Wherever a method is named below, the value is a machine-learned estimate of what it would give, not a calculation or measurement. Some random noise has been added.

Q: What is the ML-predicted HSE06 total cluster binding energy for a complex of one vacancy and three S and one Sb on adjoining lattice sites in silicon (remark: all defects neutral)? A: 10.1 eV.
Note that the ML-predicted HSE06 binding energy (cost of moving the two defects far apart, all species neutral) for a pair of adjacent defects in SiGe, ordered as zinc blende (the real alloy is random) comprising N substituting for Si and the In-on-Ge substitution is 1.95 eV.
Turning to P occupying one Ge site and substitutional Al on the Ge site on neighbouring sites in germanium (remark: all defects neutral), the ML-predicted HSE06 defect-defect binding energy amounts to 1.6 eV.
Evaluating the work of separation (relaxed separated slabs minus the joined interface, per unit area, with the impurity on its preferred side) for an interface holding 10.0 atoms of O per square nanometre between TiN(001) and rutile-type OsO2(110) (remark: this method has passed no lab check, and failed one on pairs that react) with ML-predicted r2SCAN+rVV10 gives 2.0 J/m2.
ML-predicted HSE06 trap binding energy (last interstitial only, all species neutral, positive if trapped) for the vacancy-centred Zn2V cluster in silicon with one Na atom in an interstitial position attached: about 2.5 eV.
Here the relaxed interfacial work of separation for a film of Pt3Sn(111) on S-ended Ti2SC(0001) (211 MAX structure) with an amount of Al equivalent to 0.62 ML at the interface (remark: not checked against measurements) is given by ML-predicted r2SCAN as about 2.16 J/m².
The predicted binding energy (neutral pair relative to its separate neutral parts, positive if bound) for vanadium substituting for Ge next to one P atom in place of a host Ge atom in Ge (Fd-3m), using ML-predicted HSE06, is about 1.2 eV.
For interstitial Li placed at the amorphous CaO-on-Si(001) interface (remark: an idealized interface; a learned potential made the glass), the segregation energy expected from ML-predicted r2SCAN is -1.0 eV.
We consider one Nb atom in an interstitial position at the junction of AuCu3 and Si(001) (remark: an idealized interface), for which the ML-predicted r2SCAN solute segregation energy (energy with the dopant at its preferred interface site less that with it in the semiconductor) is -1.3 eV.
The ML-predicted r2SCAN interface segregation energy (lowest-energy interface site minus semiconductor bulk site) for the Hf2Si/Ge(001) heterointerface hosting one O atom in an interstitial position (remark: an idealized interface) is about -2.1 eV.
Note on the Pd(111)/A-type sesquioxide-type La2O3(0001) interface after the addition of Cl impurities at 1.3e15 cm⁻² (remark: this method failed a lab check: a work of adhesion's change between two substrates): work of separation after relaxation with ML-predicted r2SCAN+rVV10 is 1.5 J/m².
For the centre in cuprite Cu2O resulting from the capture of an interstitial Cr atom by a vacancy on the O sublattice, the neutral binding energy (referenced to the two isolated neutral defects, positive if pairing is favoured) at the ML-predicted HSE06 level of theory is 1.48 eV.
Note on a single Pt interstitial bound to the vacancy-dopant cluster As2V in Si: trap binding energy (last interstitial only, all species neutral, positive if trapped) with ML-predicted HSE06 is about 4.17 eV.
The segregation energy (best interface site versus semiconductor bulk, negative values favour pile-up) obtained with ML-predicted r2SCAN for a single vanadium interstitial at the interface of Si(001) with an overlayer of NiGa (remark: an idealized interface) is about -1.8 eV.
Based on ML-predicted HSE06, the neutral-pair binding energy for S at an interstitial site adjacent to a single Pt interstitial in diamond is estimated at 6.54 eV.
We consider the 1NN complex of the Se-on-Si substitution with Cu occupying one Si site in SiGe, for which the ML-predicted HSE06 pairing energy (isolated neutral defects minus neutral pair, positive if bound) is 1.48 eV.
For the nearest-neighbour pair of one vanadium atom in an interstitial position and F on a host lattice site in diamond, the complex binding energy (sum of the two neutral formation energies minus that of the neutral pair) expected from ML-predicted HSE06 is about 7.9 eV.
Applied to Pd(111) on delafossite-type PtCoO2(01-12) with C impurities at 8.7e14 cm⁻² where the two meet (remark: not checked against measurements), ML-predicted r2SCAN gives the relaxed work of separation (impurity left on the energetically preferred surface) as about 1.6 J/m².
